* Li4 N4 Ni8 Ti9 Zr3 (P3̄m1, trigonal): ML-DFT-r2SCAN interband part of Im ε(ω) at a photon energy of 5 eV 7.86
* Sb4As2Se3 (C2/m): ML-r²SCAN+rVV10 DOS at the Fermi level 0.0385 per eV per atom
* ZnZr6Bi (Pmmm): ML-DFT-r2SCAN unscreened intraband plasma energy 3.01 eV
* Mn2 Mo1 (P4/mmm, tetragonal): ML-DFT-r2SCAN bandwidth of hyperbolic dispersion 0.000 eV
* Cd2 Mg1 O6 Te1 (C2/c, monoclinic): ML-DFT-r2SCAN widest phononic band gap 26 cm⁻¹
* Sr3CuAl3 (C2/m): ML-DFT-r2SCAN bandwidth of hyperbolic dispersion 0.000 eV
* Al1 Gd3 Mg1 S7 (P6₃, hexagonal): ML-r²SCAN+rVV10 and r²SCAN Fröhlich coupling constant α for holes 1.96
* Cl4 I1 Tl1 (I4/mcm, tetragonal): ML-DFT-r2SCAN band gap Eg neglecting spin-orbit coupling (r2SCAN) 2.04 eV